Within ML-r²SCAN+rVV10, ordered Ta₀.₅Nb₀.₅Co₈Se₁₈ (space group P-1, No. 2) is found to have an estimated band gap Eg of 0.0 eV.